1. Rb2GdYSe4 [P-3m1]: ML-r²SCAN+rVV10 shifted to the HSE06 gap RI (long-wavelength limit) 2.26
2. Ba2Zr2AgF13 [P41]: ML-r²SCAN shifted to the HSE06 gap RI (long-wavelength limit) 1.577
3. C6H8BrCuN2 [C2]: ML-r²SCAN+rVV10 shifted to the HSE06 gap RI (long-wavelength limit) 1.84
4. LaBiO2Se [P21/m]: ML-r²SCAN shifted to the HSE06 gap RI (long-wavelength limit) 2.52